Machine-learning estimates for possibly hypothetical materials (not simulated directly)

amorphous boron silicon lithium oxide (B$_{0.47}$Si$_{0.4}$Li$_{0.13}$O$_{1.57}$) | ML-r2SCAN+rVV10 (remark: a learned potential made the glass) | ΔE$_{form}$ -2.72 eV atom⁻¹
As1 P5 [Cm], substitutional Se impurity at the P site | ML-r2SCAN+rVV10 with HSE06 band edges (remark: further charges may be stable) | transition level ε(0/+) measured from the VBM 0.21 eV
Cd3 S2 Te1 [Cmc2$_1$] | ML-HSE06 | predicted band gap E$_g$ 1.88 eV
Bi6 Co6 Mg3 Mn5 P6 Zr10 [P4/mbm], (301)-oriented surface | ML-r2SCAN | work function 3.85 eV
C1 Hf2 Mn1 [P6$_3$/mmc], (10$\bar{1}$2)-oriented surface | ML-r2SCAN | work function 3.63 eV
La1 Pt2 Zn1 [R$\bar{3}$m] | an ML model of the bands' velocities (r2SCAN, with PBEsol's spin-orbit correction) | unscreened plasma frequency ω$_p$ from the r²SCAN functional 4.18 eV
Bi2 Ca2 Te5 [P$\bar{3}$m1] | ML-HSE06 | high-frequency dielectric constant 11.8
Ga3 P2 Zr3 [P6$_3$/mcm], (10$\bar{1}$0)-oriented surface | ML-r2SCAN | r2SCAN-calculated hydrogen adsorption energy ΔE_H -0.68 eV
Ge3 Sr1 Zn4 [P4/mmm] | ML-r2SCAN | predicted band gap E$_g$ 0.00 eV
Ba3 Ca2 N6 Si2 [C2/c], substitutional Ge impurity at the Ca site, at the chemical potential limit most favorable to the defect | ML-r2SCAN with HSE06 band edges (remark: further charges may be stable) | defect formation energy with E$_F$ halfway between the VBM and CBM 1.99 eV
SrCu2S2 [F-43m], temperature: 300 | ML-r2SCAN | r2SCAN-BTE orientationally averaged lattice thermal conductivity at 300 K in the isotopically pure limit 0.86 W/m·K
Au1 Co2 Si1 [P2$_1$] | ML-r2SCAN+rVV10 | predicted band gap E$_g$ 0.00 eV